Machine-learning estimates, not calculations

At the ML-r2SCAN+rVV10 level, VFeSb(110) (F-43m) covered by CoGa(110) (Pm-3m) (remark: this method failed a lab check: work of separation) shows an ideal work of separation (W_sep) of 3.8 J/m2.
At the ML-r2SCAN+rVV10 level, Cu₆Sn₅(110) (C2/c) covered by Zr(0001) (P6₃/mmc) shows an ideal work of separation (W_sep) of 3.02 J/m2.
According to ML-r2SCAN+rVV10, BaSnF₆(01-12) (R-3) covered by BN(110) (F-43m) has an ideal work of separation (W_sep) of 1.31 J/m2.
According to ML-r2SCAN+rVV10, SrTiO₃(110) (Pm-3m) covered by NbGa₃(001) (I4/mmm) (remark: this method failed a lab check: work of separation) has an ideal work of separation (W_sep) of 1.27 J/m2.
According to ML-r2SCAN+rVV10, P42/mnm CrO2(110) on I41/amd YVO4(100) (remark: this method failed a lab check: work of separation) has an ideal work of separation (W_sep) of 1.43 J/m2.
At the ML-r2SCAN+rVV10 level, CdZnTe₂(100) (P-4m2) [zincblende (110)] covered by YNiSb(110) (F-43m) shows an ideal work of separation (W_sep) of 1.57 J/m2.
At the ML-r2SCAN+rVV10 level, Cu₂SiS₃(010) (Cc) covered by InP(110) (F-43m) shows an ideal work of separation (W_sep) of 0.54 J/m2.
At the ML-r2SCAN+rVV10 level, LiI(100) (Fm-3m) covered by LiRhO₂(10-14) (R-3m) shows an ideal work of separation (W_sep) of 0.69 J/m2.
At the ML-r2SCAN+rVV10 level, R-3m KNdS2(10-14) on I-42m Cu2ZnSiTe4(110) shows an ideal work of separation (W_sep) of 0.49 J/m2.
At the ML-r2SCAN+rVV10 level, LuMg(100) (Pm-3m) covered by Co₂FeAl(100) (Fm-3m) shows an ideal work of separation (W_sep) of 3.75 J/m2.
At the ML-r2SCAN+rVV10 level, V(110) (Im-3m) covered by SrGa₄(112) (I4/mmm) shows an ideal work of separation (W_sep) of 2.87 J/m2.
At the ML-r2SCAN+rVV10 level, CaPtO₃(010) (Cmcm) covered by CuS(0001) (P6₃/mmc) (remark: this method failed a lab check: work of separation) shows an ideal work of separation (W_sep) of 2.04 J/m2.